A fitted model's guesses for known or invented materials.

[an ML model of a learned potential] amorphous silicon scandium aluminum yttrium oxynitride (Si₀.₄₄Sc₀.₂₈Al₀.₂₂Y₀.₀₆O₁.₀₂₈N₀.₄₆₂): mass per unit volume = 3.23 g/cm3
[ML-r²SCAN+rVV10 with HSE06 band edges] P4/nmm Ba2OTe(001) on P-3m1 BaMg2Sb2(0001): Ev(film) - Ev(substrate) = -1.23 eV
[ML-r²SCAN] BaCaSi in Pnma, Ca and Ba on each other's sites, charge: 0: antisite pair formation energy (nearby sites) = 0.39 eV
[ML-r²SCAN+U+rVV10] MoRb₂I₂Br₄ in #12: E_f = -1.20 eV per atom